1. TiTa in P4/mmm, tetragonal, point defect V<sub>Ta</sub><sup>×</sup>, Ta-rich: ML-r2SCAN defect formation energy 2.66 eV
2. sodium indate (NaInO<sub>2</sub>) in Pna2<sub>1</sub>, orthorhombic, point defect V<sub>O</sub><sup>×</sup>, O-rich: ML-r2SCAN defect formation energy 3.55 eV
3. Ag<sub>3</sub>SbO<sub>4</sub> in P-3m1, trigonal, point defect V<sub>O</sub><sup>×</sup>, O-rich: ML-r2SCAN defect formation energy 1.86 eV
4. K<sub>2</sub>Ag<sub>3</sub>B<sub>10</sub>As<sub>5</sub>O<sub>30</sub> in I222, orthorhombic, point defect V<sub>O</sub><sup>×</sup>, O-rich: ML-r2SCAN defect formation energy 1.86 eV
5. Y<sub>4</sub>Mg<sub>7</sub>Ge<sub>6</sub> in C2/m, monoclinic, point defect V<sub>Y</sub><sup>×</sup>, Y-rich: ML-r2SCAN defect formation energy 2.02 eV
6. Ba2YAg5Te6 in C2/m, neutral Ba vacancy, Ba-rich: ML-r2SCAN defect formation energy 5.02 eV
7. Cu<sub>2</sub>MoO<sub>4</sub> in Fd-3m, cubic, point defect V<sub>O</sub><sup>×</sup>, O-rich: ML-HSE06 defect formation energy 3.75 eV
8. YCoB<sub>4</sub> in Pbam, orthorhombic, point defect V<sub>B</sub><sup>×</sup>, B-rich: ML-r2SCAN defect formation energy 1.97 eV
9. Ni<sub>11</sub>Nb<sub>6</sub>O<sub>26</sub> in P-1, triclinic, point defect V<sub>Nb</sub><sup>×</sup>, Nb-rich: ML-r2SCAN defect formation energy 12.73 eV
10. SbAl<sub>2</sub>N<sub>3</sub> in Cmc2<sub>1</sub>, orthorhombic, point defect V<sub>N</sub><sup>×</sup>, N-rich: ML-r2SCAN defect formation energy 3.34 eV
11. Sr2AcPuFe5O14 in P2/c, neutral O vacancy, O-rich: ML-r2SCAN defect formation energy 2.25 eV
12. Ti<sub>4</sub>C<sub>3</sub>S in R-3m, rhombohedral, point defect V<sub>C</sub><sup>×</sup>, C-rich: ML-r2SCAN defect formation energy 1.34 eV
13. Hf<sub>3</sub>NbV<sub>8</sub> in R3m, rhombohedral, point defect Vac<sub>Nb</sub><sup>×</sup>, Nb-rich: ML-r2SCAN defect formation energy 3.42 eV
14. NiLa4Se8 in Cmmm, neutral Se vacancy, Se-rich: ML-r²SCAN+rVV10 defect formation energy 0.87 eV
15. LaMg2Pd9 in P4/mmm, neutral La vacancy, La-rich: ML-r2SCAN defect formation energy 4.50 eV
16. Ba<sub>6</sub>RhN in C2/m, monoclinic, point defect V<sub>N</sub><sup>×</sup>, N-rich: ML-r2SCAN defect formation energy 1.86 eV